Estimated by a model fitted to DFT

At the ML-estimated HSE level, B on Si's site next to Ga on O's site in alpha-quartz SiO2 [P3221] shows a pairing energy for Fermi energy at mid-gap (energy released on pairing) of 2.73 eV. At the estimated HSE level, Ni on Al's site next to Y on Al's site in wurtzite AlN [P63mc] shows a pairing energy for Ni_Al′′ + Y_Al× -> (Ni_Al–Y_Al)′′ (energy released on pairing) of 0.23 eV. According to estimated HSE, the Y_Hf–Br_O pair in monoclinic hafnia has a pairing energy for Br_O••• + Y_Hf′ -> (Br_O–Y_Hf)•• (energy released on pairing) of 1.02 eV. At the ML-predicted HSE level, the Fᵢ–Coᵢ pair in magnesia shows a pairing energy for Coᵢ•• + Fᵢ× -> (Coᵢ–Fᵢ)•• (energy released on pairing) of 1.37 eV. According to estimated HSE, the Si_Ga–Sb_Ga pair in beta-gallium(III) oxide [No. 12] has a pairing energy for Sb_Ga× + Si_Ga• -> (Sb_Ga–Si_Ga)• (energy released on pairing) of 0.13 eV. At the ML-predicted HSE level, Ge on Ga's site next to La on Ga's site in wurtzite GaN [P63mc] shows a pairing energy for Ge_Ga• + La_Ga× -> (Ge_Ga–La_Ga)• (energy released on pairing) of 0.11 eV. According to ML-HSE, the Ni_Ge–N_Ge pair in germanium has a pairing energy for neutral pair from neutral constituents (energy released on pairing) of 1.04 eV. According to ML-HSE, the Re_Zr–Cd_Hf pair in monoclinic HZO [No. 7] (ordered alloy phase) has a pairing energy for Fermi level at the host's own trapped hole's level (energy released on pairing) of 0.15 eV. According to ML-estimated HSE, the Zr_Ga–Al_Ga pair in gallium(III) arsenide has a pairing energy for neutral pair from neutral constituents (energy released on pairing) of -0.01 eV. According to ML-predicted HSE, the Niᵢ–F_O pair in sapphire (aluminum oxide) has a pairing energy for F_O′ + Niᵢ′ -> (F_O–Niᵢ)′′ (energy released on pairing) of 1.47 eV. At the ML-predicted HSE level, the Te_Si–O_Si pair in 3C-silicon carbide [No. 216] shows a pairing energy for neutral pair from neutral constituents (energy released on pairing) of 1.52 eV. According to estimated HSE, the Mg_Sn–La_Sn pair in rutile stannic oxide [No. 136] has a pairing energy for La_Sn′ + Mg_Sn× -> (La_Sn–Mg_Sn)′ (energy released on pairing) of 1.14 eV.